Rough figures, taken from calculations and perturbed at random.

Checked the approximate HSE06 hybrid DFT migration energy along [0 0 1] for vanadium migration by the interstitial mechanism in SnO2 (P42/mnm, rutile, charge +4, unpaired electrons: 1) and got about 0.5 eV.
Next is the 3C-SiC (110)/PdCoO$_{2}$ interface (remark: this method failed its lab check), where approximate r²SCAN with HSE06 band edges puts the p-SBH at 2.25 eV.
Question: For In0.4375Al0.3125Ga0.25As0.4375P0.5625/In0.5Al0.125Ga0.375As0.25P0.75 on GaAs(001), what is the valence band step from In$_{0.5}$Al$_{0.125}$Ga$_{0.375}$As$_{0.25}$P$_{0.75}$ to In$_{0.4375}$Al$_{0.3125}$Ga$_{0.25}$As$_{0.4375}$P$_{0.5625}$ in approximate HSE06 + spin-orbit coupling? Answer: about 0.0 eV.
Going by approximate HSE06 hybrid DFT, the change in the band offsets of Al$_{0.25}$Ga$_{0.75}$As relative to GaAs for In replacing Al or Ga at the interface of Al$_{0.25}$Ga$_{0.75}$As grown on GaAs(001) (at a coverage of 1.56 × 10¹⁴ atoms cm⁻²) should be 0.03 eV.
The approximate HSE06 + spin-orbit coupling functional places the energy change on segregation from the bulk for Se for Si in plane 1 (site 1, with 2 Ge and 2 Si as neighbours) at a contact of amorphous Ti0.50(Si,Ge)0.50 on Si0.5Ge0.5, sample 11 at -1.4 eV.
